compound  space group  case  functional  remark  result
CdYAsSe  P3̄  -  ML-r²SCAN and r²SCAN+rVV10  -  high-frequency dielectric constant ε_∞ 9.3
LaScO3  Pnma  (001) surface, from the bulk band edges  ML-r2SCAN meta-GGA  -  ionization energy 5.95 eV
Au₄PtOsZn₃Zr₃  P3̄1m  -  ML-r²SCAN, quasi-harmonic to first order  -  mean linear thermal expansion coefficient at 300 K from r2SCAN 11.6 ppm/K
CoAl(110)–Si₂N₂O(010) interface  -  -  ML-r²SCAN+rVV10  this method failed a lab check  interfacial work of separation 2.19 J m-2
PdAg₂Co₉Fe₃Mg₃  P3̄m1  -  ML-GGA-PBEsol  -  bulk elastic modulus 148 GPa
W₂BaTeO₉  P2₁  point defect F_O, under the most favorable growth conditions for the defect  ML-r²SCAN with HSE06 band edges  further charges may be stable  defect formation energy at mid-gap 0.07 eV
Ga₃Co₃O₈  P1̄  (122̄)-oriented surface  ML-r2SCAN meta-GGA  -  ionization energy 5.29 eV
strontium monouranate  I4₁/a  -  ML-HSE06 hybrid DFT  -  high-frequency dielectric constant ε_∞ 4.01
I4/mmm Ba4As2O(001) on R3m NiS(11-20)  -  -  ML-r²SCAN+rVV10  this method failed a lab check  interfacial work of separation 1.21 J m-2
Hf9Ta3Al2Zn2  I-43m  Hf and Zn on each other's sites, charge: 0  ML-r2SCAN meta-GGA  -  antisite pair formation energy (nearby sites) 1.08 eV
CrCa₅O₆  C2/m  -  ML-r²SCAN+U and HSE06  -  high-frequency dielectric constant ε_∞ 3.59
Al0.5Ga0.5As/In0.1875Al0.375Ga0.4375As0.75Sb0.25 on GaAs(001)  -  -  ML-HSE06+SOC  this method failed a lab check  conduction band offset of In₀.₁₈₇₅Al₀.₃₇₅Ga₀.₄₃₇₅As₀.₇₅Sb₀.₂₅ with respect to Al₀.₅Ga₀.₅As -0.15 eV
interface of Sr₀.₅Ca₀.₅HfO₃ with PbTiO₃, strained to KTaO₃ (001)  -  -  an ML model of a dielectric-dependent hybrid+SOC  this method failed a lab check  conduction band offset of PbTiO₃ with respect to Sr₀.₅Ca₀.₅HfO₃ -2.54 eV
YP₂Au₄F  I4̄  -  ML-HSE06 hybrid DFT  -  predicted electronic band gap 0.00 eV
In₈IrY₂  P4/mmm  point defect V_Y⁰, in the yttrium-rich limit  ML-r2SCAN meta-GGA  -  energy of formation 2.17 eV
Sn/3C-SiC(001) interface  -  -  ML-r2SCAN meta-GGA  -  interface energy per unit area 1.61 J m-2
TiRbIO₆  P312  point defect V_O, under the most favorable growth conditions for the defect  ML-r²SCAN with HSE06 band edges  further charges may be stable  defect formation energy at mid-gap 1.39 eV
Si₂N₂O(110) on top of RuSi(100)  -  -  ML-r²SCAN+rVV10 with HSE06 band edges  -  valence band offset of Si₂N₂O with respect to RuSi -2.27 eV
non-crystalline Ge–Sb–Te (15 at.% Ge, 35 at.% Sb and 50 at.% Te)  -  -  ML-r²SCAN+rVV10  a learned potential made the glass  volumetric mass density 5.80 g/cm^3
Ni₂₇O₁₁  P321  -  ML-r2SCAN meta-GGA  -  shear elastic modulus 59 GPa
Cu(111) on SiO2(0001) (quartz structure)  -  -  ML-r²SCAN+rVV10 with HSE06 band edges  -  electron injection barrier 2.65 eV
ZrSc₂BaS₆  C2/m  point defect P_S, under the most favorable growth conditions for the defect  ML-r²SCAN+rVV10 with HSE06 band edges  further charges may be stable  defect formation energy at mid-gap 1.55 eV
interface of AlGaAs (Al fraction 0.125) with Al₀.₁₂₅Ga₀.₈₇₅As₀.₈₇₅P₀.₁₂₅, strained to InAs₀.₂₅P₀.₇₅ (110)  -  -  ML-HSE06+SOC  this method failed a lab check  conduction band offset of Al₀.₁₂₅Ga₀.₈₇₅As₀.₈₇₅P₀.₁₂₅ with respect to Al₀.₁₂₅Ga₀.₈₇₅As 0.05 eV
WZr₁₅C₁₆  Cmmm  (151)-oriented surface  ML-RPBE  -  RPBE-calculated adsorption energy E_ads for CH₃ 0.56 eV
In0.1875Ga0.8125As/MgS0.9375Se0.0625 on GaAs(001)  -  -  ML-HSE06+SOC  this method failed a lab check  valence band offset of In₀.₁₈₇₅Ga₀.₈₁₂₅As with respect to MgS₀.₉₃₇₅Se₀.₀₆₂₅ 2.45 eV
In solute in Ta at 500 K  -  -  ML-r2SCAN meta-GGA  -  segregation free energy at grain boundaries (ΔF_seg) -0.36 eV
W(110)–MoB₂(101̄4) interface  -  -  ML-r²SCAN+rVV10  this method failed a lab check  interfacial work of separation 4.76 J m-2
Cd₂Zn₃CsI₁₁  C2/m  -  ML-r2SCAN meta-GGA  -  clamped-ion permittivity ε_∞ computed with the r2SCAN functional 3.99
Be2La(CO3)3F  P21/m  (102) surface, from the bulk band edges  ML-HSE06 hybrid DFT  -  ionization energy 8.49 eV
P63/mmc GaSe(0001) on P213 RuSi(110)  -  -  ML-r²SCAN+rVV10  this method failed a lab check  interfacial work of separation 0.47 J m-2
NbCu₃BaO₅  P222₁  point defect F_O  ML-DD-RSH-CAM  further charges may be stable  charge-state transition level (0/-1) referenced to the VBM 2.79 eV
Na₂O(111) on top of Ca₃WO₆(001)  -  -  ML-r²SCAN+rVV10 with HSE06 band edges  -  valence band offset of Na₂O with respect to Ca₃WO₆ 1.07 eV